# Properties predicted by machine learning for real and hypothetical materials (not simulated directly)

Hf2Cu on Ga2AsSb(001) by ML-DFT-r2SCAN => specific interface energy γi -0.1 J/m²
Bi12CO20 (I23) by ML-DFT-r2SCAN => valence-band hole effective mass 2.5 m_0
CdGa4Sb4Se (R3m), N on Se's site by ML-r2SCAN+rVV10 with HSE06 band edges (remark: further charges may be stable) => (0/-) level relative to the valence band maximum 0.0 eV
KNdS2(10-14) [R-3m] covered by TaN(100) [Fm-3m] by ML-r2SCAN+rVV10 with HSE06 band edges (remark: this method failed a lab check; 4f levels left out) => Schottky barrier height for electrons 0.4 eV
La5Pb2Ge2 (Cmce) by ML-DFT-r2SCAN => shear modulus G 23 GPa
BaYCo4O7 (Cc), (010) slab, from the bulk band edges by ML-DFT-HSE06 => valence band maximum below the vacuum level 5.4 eV
film of Xe(111) [Fm-3m] on MoTe2(0001) [P63/mmc] by ML-r2SCAN+rVV10 with HSE06 band edges => valence band offset of Xe with respect to MoTe2 -3.0 eV
interface of AlP with Al0.9375Ga0.0625P0.625Sb0.375, coherently strained to (110)-oriented GaP0.8125Sb0.1875 by ML-HSE06 with spin–orbit coupling (remark: this method failed a lab check) => conduction band offset of Al0.9375Ga0.0625P0.625Sb0.375 with respect to AlP -0.1 eV
interface of Ga0.3125Al0.6875Sb with In0.25Al0.75As0.4375Sb0.5625, coherently strained to (001)-oriented In0.25Al0.75Sb by ML-HSE06 with spin–orbit coupling (remark: this method failed a lab check) => conduction band offset of In0.25Al0.75As0.4375Sb0.5625 with respect to Al0.6875Ga0.3125Sb -0.2 eV
amorphous Sn76Al16Mg8 oxide by ML-DFT-r2SCAN (remark: a learned potential made the glass) => static dielectric constant 14
RbSrBP2O8 (Cc) by ML-DFT-r2SCAN => valence-band hole effective mass 18 m_0
non-crystalline Al0.37Si0.34La0.29O1.67 by ML-DFT-r2SCAN (remark: a learned potential made the glass) => formation energy -3.3 eV/atom
Cu3NbHf3S (R3m) by ML-r2SCAN+rVV10 (remark: without LO-TO splitting) => top zone-centre optical mode 348 cm-1
Bi3PtNi2O11 (P-1), neutral vacant O site, O-rich by ML-DFT-r2SCAN => ΔEf 0.8 eV
AuAlZr (P63mc) by ML-DFT-HSE06 => predicted band-gap energy 0.0 eV
W impurity in Al at T = 800 K by ML-DFT-r2SCAN => free energy of grain boundary segregation -0.3 eV
LaZr2Ag (P4/mmm), (001) slab by ML-DFT-r2SCAN => surface formation energy 0.9 J/m²
non-crystalline AlLaOxNy (Al:La = 64:36, O:N = 83:17) by ML-DFT-r2SCAN (remark: a learned potential made the glass) => static dielectric constant 16
Bi4O2(SO4)S3 (P-1) by ML-HSEsol (remark: without LO-TO splitting) => top zone-centre optical mode 762 cm-1
non-crystalline HfZrYSiOxNy (Hf:Zr:Y:Si = 54:20:15:11, O:N = 61:39) by ML-r2SCAN with HSE06's shift (remark: a learned potential made the glass; this method failed a lab check) => predicted Tauc gap 3.5 eV
Pd8Ga2Sn (C2/m) by ML-DFT-r2SCAN => formation energy per atom -0.5 eV/atom
Fe3As4Te2 (P21/c), vacant As site by ML-r2SCAN+rVV10 with HSE06 band edges (remark: further charges may be stable) => (+/0) level relative to the valence band maximum 0.5 eV
Fe6Co2GeTe3SeS11 (Cmmm) by ML-r2SCAN+rVV10 => bulk modulus K 69 GPa
PbUO4 (Pbcm) by ML-DFT-r2SCAN (remark: without LO-TO splitting) => top zone-centre optical mode 756 cm-1